Surrogate-model predictions

| Compound | Method | Remark | Work of separation [J/m²] |
|---|---|---|---|
| scheelite-type CaWO4(001)/cubic Cs2PbCl6(100) junction | ML-r²SCAN+rVV10 | - | 0.21 |
| anti-ThCr2Si2-type Gd2BiO2(101)/fcc Cu(110) junction | ML-r²SCAN+rVV10 | - | 1.53 |
| α-Ti3SiC2(0001)/rhombohedral Bi(0001) junction | ML-r²SCAN+rVV10 | - | 2.04 |
| Mn5Si3-type Ti5Si3(0001)/hexagonal ZnS(0001)A junction | ML-r²SCAN+rVV10 | this method failed a lab check: work of separation | 2.55 |
| orthorhombic Nb3B4(001)/orthorhombic perovskite YScO3(001) junction | ML-r²SCAN+rVV10 | this method failed a lab check: work of separation | 2.51 |
| cubic C(110)/scheelite-type CaWO4(001) junction | ML-r²SCAN+rVV10 | - | 1.44 |
| Fm-3m La(100) on Im-3m Mo(110) | ML-r²SCAN+rVV10 | - | 3.02 |
| rhombohedral B13C2(0001)/cubic LaB6(111) junction | ML-r²SCAN+rVV10 | - | 3.46 |